crystal, symmetry, system, theory, remark, result
melt-quenched amorphous Si26.3Sr12.3Y2.5O39.5N19.4, -, -, an ML model of a learned potential, -, density 3.4 g/cm³
"a-SiO2/(Ac,Ta)Ox/a-HfO2 (Ac:Ta = 50:50 in the interlayer)", -, -, ML-DFT (r2SCAN), a learned potential made the glass; this method failed a lab check; the HfO2 is largely crystalline, threshold shift -0.38 V
dysprosium gallium carbide Dy4Ga13C4, "Cmmm, no. 65", -, ML-DFT (r2SCAN), -, bulk modulus 98 GPa
gadolinium thulium molybdenum oxide Gd7TmMo12O48, "Cm, no. 8", temperature: 300 K, ML-DFT (r2SCAN), -, isotopically pure lattice thermal conductivity 1.1 W/(m K)
R-3m Bi(01-12) on Pa-3 MgSe2(100), -, -, ML-r²SCAN+rVV10 with HSE06 band edges, this method failed a lab check, electron barrier 1.2 eV
Y7Ga7Ag14MoSe30, I-4, -, ML-r²SCAN and r²SCAN+rVV10, -, static dielectric constant 14
hafnium manganese boride HfMnB4, "Immm, no. 71", -, ML-DFT (r2SCAN), -, plasma frequency 3.3 eV
CuSi2O5, "Pmc2_1, no. 26", -, ML-hybrid DFT (HSE06), -, formation energy -2.4 eV per atom
Cr(110)–Ni2B(101) interface, -, -, ML-r²SCAN+rVV10, this method failed a lab check, work of separation 4.5 J/m²
"GaSb0.25As0.75/Hg0.5625Zn0.4375S0.9375Te0.0625 heterostructure, (110) orientation, at the in-plane lattice constant of InP", -, -, ML-HSE06 + SOC, this method failed a lab check, hole barrier from the first layer into the second 0.9 eV
MgZnTeS, R3m, "S on Te's site, in the growth that favours it most", ML-r²SCAN+rVV10 with HSE06 band edges, further charges may be stable, formation energy with Fermi level in mid gap 0.2 eV
C10H8N14Zn, "P-1, no. 2", -, ML-r²SCAN+rVV10, -, shear modulus 7 GPa
Li4P2O7, "P-1, no. 2", -, ML-DFT (r2SCAN), -, electron effective mass 0.6 electron masses
O-terminated diamond(001)–YNi interface, -, -, ML-r²SCAN with HSE06 band edges, this method failed a lab check, electron barrier 4.0 eV
"Zr3Lu/a-Al2O3 gate stack, interfacial oxygen 4.5 nm⁻²", -, -, ML-DFT (r2SCAN), a learned potential made the glass; this method failed a lab check, effective work function 3.5 eV
calcium tantalum titanium nitride Ca6Ta8Ti6N7, "P2/m, no. 10", (100) slab, ML-DFT (r2SCAN), -, work function 3.0 eV
amorphous Co37Ba34Ta24Al5 oxide, -, -, ML-r²SCAN+rVV10, a learned potential made the glass, formation energy -2.8 eV/atom
La4CoOSe6, "P6_3mc, no. 186", -, ML-DFT (r2SCAN), without LO-TO splitting, highest zone-center phonon 339 cm⁻¹
CdMg(O2)2, "P4/mbm, no. 127", -, ML-hybrid DFT (HSE06), -, estimated band gap 3.6 eV
"melt-quenched amorphous Si-Te-Se (32 at.% Te and 12 at.% Se, balance Si)", -, -, ML-r²SCAN with HSE06's shift, a learned potential made the glass; this method failed a lab check, estimated Tauc gap 1.3 eV
crystalline NbZr/a-ZrO2 gate stack, -, -, ML-DFT (r2SCAN), a learned potential made the glass, unrelaxed work of separation 4.0 J/m²
"In0.3125Ga0.6875As0.25Sb0.75/Ga0.5625In0.4375P heterostructure, (001) orientation, at the in-plane lattice constant of AlSb", -, -, ML-HSE06 + SOC, this method failed a lab check, electron barrier from the first layer into the second -0.1 eV
LiCl, P63mc, -, ML-DFT (r2SCAN), -, shear modulus 9 GPa
GaN covered by a-Ba2Nb2O7, -, -, ML-r²SCAN with hybrid band edges, a learned potential made the glass; this method failed a lab check, electron barrier 1.6 eV
gold tin telluride AuSn3Te4, "R3m, no. 160", -, ML-DFT (r2SCAN), -, shear modulus 14 GPa
KTaO3/La0.5Y0.5ScO3 on PbSnO3(001), -, -, an ML model of a dielectric-dependent hybrid + SOC, this method failed a lab check, hole barrier from the first layer into the second 0.1 eV
Sr2Al2Se5, Pbca, -, ML-r²SCAN+rVV10, -, mean lattice thermal conductivity with one isotope of each element at 300 K by the Boltzmann equation in r2SCAN 1.1 W/(m K)
amorphous Sb97Ti3 oxynitride with 33% N, -, -, an ML model of a learned potential, -, density 5.1 g/cm³
Be2Sn2AsP3, "C2, no. 5", Si_Sn center, "an ML model of the study of a defect (r²SCAN, against HSE06's band edges)", further charges may be stable, "defect's formation energy in mid-gap, under the growth that favours it 0.2 eV"
intermetallic Na3CuBi2, "P2_1/c, no. 14", (10-1) slab, ML-r²SCAN+rVV10, -, surface energy 0.4 J/m²
"a-W-Mo (15 at.% Mo, balance W)", -, -, ML-DFT (r2SCAN), a learned potential made the glass, density 16.6 g/cm³
4H-SiC covered by a-Ti0.8Ca0.2O1.8, -, -, ML-r²SCAN with hybrid band edges, a learned potential made the glass; this method failed a lab check, electron barrier -0.4 eV